Surrogate-model predictions

With surrogate r²SCAN+rVV10, we obtain for cubic NiAl(110) deposited on cubic antiperovskite Ca3PN(110) (remark: this method failed a lab check: work of separation) a work of separation of 1.02 J/m².
Calculations on rhombohedral Sb(0001) deposited on cubic HfN(100) with surrogate r²SCAN+rVV10 yield a work of separation of 1.09 J/m².
Calculations on B2 ErMg(100) deposited on β-Ta2N(0001) with surrogate r²SCAN+rVV10 yield a work of separation of 3.83 J/m².
With surrogate r²SCAN+rVV10, we obtain for P-3m1 Co2AlSi2(01-11) on I-42d CaGeN2(100) (remark: this method failed a lab check: work of separation) a work of separation of 2.44 J/m².
Calculations on R-3m CuAlO2(01-12) on F-43m LiZnN(110) with surrogate r²SCAN+rVV10 yield a work of separation of 0.91 J/m².
With surrogate r²SCAN+rVV10, we obtain for P4/mmm FePt(101) on P6/mmm ScB2(11-20) a work of separation of 3.67 J/m².
With surrogate r²SCAN+rVV10, we obtain for F-43m BN(100) on Cmc21 Rb2Se3(010) a work of separation of 0.86 J/m².
With surrogate r²SCAN+rVV10, we obtain for cubic DyH2(111) deposited on trigonal ZrS2(0001) (remark: this method failed a lab check: work of separation) a work of separation of 1.67 J/m².
Calculations on D03 Fe3Si(111) deposited on orthorhombic RuB2(100) with surrogate r²SCAN+rVV10 yield a work of separation of 4.15 J/m².
With surrogate r²SCAN+rVV10, we obtain for Ccce AuSn4(001) on R-3m MgAl2Se4(0001) (remark: this method failed a lab check: work of separation) a work of separation of 0.26 J/m².
With surrogate r²SCAN+rVV10, we obtain for Pa-3 RuSe2(100) on Pnma YCuS2(100) a work of separation of 0.92 J/m².
With surrogate r²SCAN+rVV10, we obtain for TiO2(110) [P42/mnm] deposited on rhombohedral CuRhO2(10-14) a work of separation of 2.58 J/m².
With surrogate r²SCAN+rVV10, we obtain for hcp Tl(0001) deposited on rhombohedral MoB2(10-14) a work of separation of 1.53 J/m².
Calculations on C15 YPt2(110) deposited on tetragonal NbPd3(112) with surrogate r²SCAN+rVV10 yield a work of separation of 3.44 J/m².
With surrogate r²SCAN+rVV10, we obtain for Pm-3n Cr3Si(111) on Fm-3m BaSe(100) (remark: this method failed a lab check: work of separation) a work of separation of 1.34 J/m².
Calculations on tetragonal Hf3Te2(001) deposited on orthorhombic PdSi(011) with surrogate r²SCAN+rVV10 yield a work of separation of 0.63 J/m².
With surrogate r²SCAN+rVV10, we obtain for a Cd(0001) coating on IrO2(110) (rutile type) (remark: this method has passed no lab check, and failed one on pairs that react) a work of separation of 1.8 J/m².
Calculations on a Re(0001) coating on Mo-ended Mo3Si(110) (A15 type) with surrogate r²SCAN+rVV10 (remark: this method has passed no lab check, and failed one on pairs that react) yield a work of separation of 5.07 J/m².
Calculations on C15 ScNi2(111) deposited on cubic NbO(110) with surrogate r²SCAN+rVV10 yield a work of separation of 2.26 J/m².
Calculations on hexagonal Sc5Si3(0001) deposited on hexagonal TiB2(0001) with surrogate r²SCAN+rVV10 yield a work of separation of 4.04 J/m².
With surrogate r²SCAN+rVV10, we obtain for a Sc(0001) coating on ZnF2(100) (rutile type) (remark: this method has passed no lab check, and failed one on pairs that react) a work of separation of 3.34 J/m².
With surrogate r²SCAN+rVV10, we obtain for R-3c LaCuO3(01-12) on Cmmm BiTi8O7(010) a work of separation of 4.81 J/m².
With surrogate r²SCAN+rVV10, we obtain for orthorhombic SrSn(010) deposited on cubic BAs(110) (remark: this method failed a lab check: work of separation) a work of separation of 0.83 J/m².
With surrogate r²SCAN+rVV10, we obtain for hexagonal Na3As(0001) deposited on trigonal MgAl2C2(0001) a work of separation of 0.56 J/m².
With surrogate r²SCAN+rVV10, we obtain for cubic SrMg(111) deposited on hexagonal Pt2B(10-10) a work of separation of 3.03 J/m².
Calculations on cubic LaNi2(100) deposited on hexagonal CdSe(11-20) with surrogate r²SCAN+rVV10 (remark: this method failed a lab check: work of separation) yield a work of separation of 2.11 J/m².
Calculations on CsCl-type TmTl(110) deposited on cubic BaF2(110) with surrogate r²SCAN+rVV10 (remark: this method failed a lab check: work of separation) yield a work of separation of 0.82 J/m².
Calculations on Pnma Ir2Si(010) on Fm-3m CeO2(110) with surrogate r²SCAN+rVV10 (remark: this method failed a lab check: work of separation) yield a work of separation of 1.75 J/m².
Calculations on hcp Os(0001) deposited on tetragonal AgGaSe2(110) with surrogate r²SCAN+rVV10 (remark: this method failed a lab check: work of separation) yield a work of separation of 2.22 J/m².
With surrogate r²SCAN+rVV10, we obtain for monoclinic TaAs2(20-1) deposited on cubic CdTe(100) (remark: this method failed a lab check: work of separation) a work of separation of 0.48 J/m².
Calculations on a Zr(0001) coating on Mo2N(001) (anti-anatase type) with surrogate r²SCAN+rVV10 (remark: this method has passed no lab check, and failed one on pairs that react) yield a work of separation of 4.3 J/m².
With surrogate r²SCAN+rVV10, we obtain for Pm-3m YbPd(111) on R-3 CaSnO3(01-12) (remark: this method failed a lab check: work of separation) a work of separation of 1.81 J/m².